Values estimated by a neural network for possibly hypothetical materials (not simulated directly):

Al12 Mg16 Sb1 (space group No. 8) / ML-r2SCAN / interband ε$_{2}$ at 1 eV 88
Hf1 Ir1 Ti4 (space group No. 12) / ML-r2SCAN / interband ε$_{2}$ at 1 eV 38.3
DySiNi2Ru4 (space group P-3m1) / ML-r2SCAN / interband ε$_{2}$ at 1 eV 57
In1 Ir1 V1 Zn1 (space group No. 216) / ML-r2SCAN / interband ε$_{2}$ at 1 eV 20.9
Mn2 Sc1 (space group No. 194) / ML-r2SCAN / interband ε$_{2}$ at 1 eV 37.0
Ge2 N2 Sc1 Ta3 (space group No. 156) / ML-r2SCAN / interband ε$_{2}$ at 1 eV 39.5
Ba2 Bi9 Cu8 Pb4 Sr1 (space group No. 187) / ML-r2SCAN / interband ε$_{2}$ at 1 eV 34.4
Cd5 N2 Sr6 (space group No. 59) / ML-r2SCAN / interband ε$_{2}$ at 1 eV 15.9
TaGePt (space group Fmm2) / ML-r2SCAN / interband ε$_{2}$ at 1 eV 28.6
Al1 Pt5 Sn3 (space group No. 193) / ML-r2SCAN / interband ε$_{2}$ at 1 eV 34.5
Ba2 Ga1 (space group No. 189) / ML-r2SCAN / interband ε$_{2}$ at 1 eV 24.0
Ga1 Mg14 Sn1 (space group No. 123) / ML-r2SCAN / interband ε$_{2}$ at 1 eV 58
Nb2 Pt3 Ti2 Zn1 (space group No. 156) / ML-r2SCAN / interband ε$_{2}$ at 1 eV 41.7
GaIn9Bi2 (space group P4/mmm) / ML-r2SCAN / interband ε$_{2}$ at 1 eV 76
Ni2 Rh1 Ta1 (space group No. 14) / ML-r2SCAN / interband ε$_{2}$ at 1 eV 41.5
Cu1 Mg2 S3 (space group No. 193) / ML-r2SCAN / interband ε$_{2}$ at 1 eV 3.02
La2TaIr3Th4 (space group P-4m2) / ML-r2SCAN / interband ε$_{2}$ at 1 eV 43.5
Ag4 Pd5 Sr2 (space group No. 71) / ML-r2SCAN / interband ε$_{2}$ at 1 eV 24.5
Al2 Rh2 Si1 (space group No. 6) / ML-r2SCAN / interband ε$_{2}$ at 1 eV 12.4
As1 Ba2 Ga1 Ge1 (space group No. 11) / ML-r2SCAN+rVV10 / interband ε$_{2}$ at 1 eV 10.3
CaZn2Rh (space group R-3m) / ML-r2SCAN / interband ε$_{2}$ at 1 eV 27.2
Al5 Cu1 Rh6 (space group No. 28) / ML-r2SCAN / interband ε$_{2}$ at 1 eV 27.6
La3Ir2Si2 (space group Cmcm) / ML-r2SCAN / interband ε$_{2}$ at 1 eV 30.4
C1 N2 Ta1 Ti2 (space group No. 59) / ML-r2SCAN / interband ε$_{2}$ at 1 eV 18.7